Note: every value here is a machine-learned estimate of the named method's result; none was calculated or measured. Some random noise has been added.

The entry for Re(0001) on Ta-terminated Ta<sub>2</sub>B(001) with 12.0 Cl atoms per square nanometre trapped beneath the film (remark: this method has passed no lab check, and failed one on pairs that react) records the surrogate r²SCAN+rVV10 relaxed work of adhesion as 0.8 J/m^2.
We report the surrogate DFT (r2SCAN) interface segregation energy (lowest-energy interface site minus semiconductor bulk site) for a substitutional Sn atom at the Si(100) face beneath a layer of ZrGe<sub>2</sub> (remark: an idealized interface) as -0.3 eV.
Method: surrogate r²SCAN+rVV10; property: relaxed work of adhesion; structure: Mg(0001) bonded to V-terminated V<sub>3</sub>Si(001) with 1.1e15 B atoms per square centimetre in between (remark: this method has passed no lab check, and failed one on pairs that react); value: about 2.1 J/m^2.
System: W at an interstitial site where GdSi meets Si(110) (remark: an idealized interface); functional: surrogate DFT (r2SCAN); segregation energy (minimum dopant energy over interface sites minus its energy within the semiconductor): -4.4 eV.
Note that the surrogate DFT (r2SCAN) segregation energy (negative when the best interface site is more stable than a site inside the semiconductor) for vanadium at an interstitial site at the Sr/SiGe(100) interface (remark: an idealized interface) is about -1.46 eV.
For Ru(0001) on B-terminated NbB<sub>2</sub>(0001) with 10.3 atoms of N per square nanometre where the two meet (remark: not checked against measurements), surrogate DFT (r2SCAN) gives the relaxed work of separation (cost per unit area of detaching the film, with the impurity on the more favourable face) as 1.9 J/m^2.
In the surrogate DFT (r2SCAN) description of an extra Cr atom between lattice sites at the junction of Ir<sub>2</sub>Si and Ge(110) (remark: an idealized interface), the interfacial dopant segregation energy is -2.65 eV.
Applied to the Y-Sc pair (Y<sub>Si</sub>–Sc<sub>i</sub>) in zinc blende SiGe (F-43m, atomically ordered alloy), surrogate hybrid DFT (HSE06) gives the binding energy (positive if bound) for neutral pair from neutral constituents as 2.5 eV.
Modelling the Zn(0001)/MoSi<sub>2</sub>(110) junction incorporating a sheet density of 2.8e14 H atoms per cm² (remark: this method has passed no lab check, and failed one on pairs that react) with surrogate r²SCAN+rVV10, one finds that the relaxed work of separation (cost per unit area of detaching the film, with the impurity on the more favourable face) is about 1.51 J/m^2.
For the TiN(001)/YF<sub>3</sub>(010) interface after the addition of 9.9 atoms of H per square nanometre (remark: this method failed a lab check: a work of adhesion's change between two substrates), the surrogate r²SCAN+rVV10 interfacial work of separation (both surfaces relaxed, impurity retained by the one that binds it more strongly) is 0.5 J/m^2.
Here the pair binding energy for neutral pair from neutral constituents (energy released on pairing) for a vacancy of Te next to Pt on Zn's site in ZnTe (F-43m) is given by surrogate hybrid DFT (HSE06) as 0.89 eV.
Entry for Na at an interstitial site at the Si(100) face beneath a layer of Ca (fcc) (remark: an idealized interface): surrogate DFT (r2SCAN) segregation energy (final minus initial energy as the dopant leaves the semiconductor interior for the best interface site) = -0.9 eV.
The surrogate hybrid DFT (HSE06) total binding energy (fully separated minus clustered, neutral charge states throughout) for the Bi2Mg2V complex in diamond-cubic Ge (Fd-3m) is about 6.0 eV.
For reference, the surrogate r²SCAN+rVV10 relaxed work of separation (impurity left on the energetically preferred surface) for a layer of Al(111) on a substrate of Ti-terminated TiB<sub>2</sub>(0001) with O impurities at 9.0e14 cm⁻² sandwiched between them (remark: this method has passed no lab check, and failed one on pairs that react) is 2.1 J/m^2.
System: a Na–Sb defect pair (Na_i–Sb_As) in gallium monoarsenide (GaAs); functional: surrogate hybrid DFT (HSE06); complex binding energy (isolated defects minus complex) for neutral pair from neutral constituents: 0.53 eV.
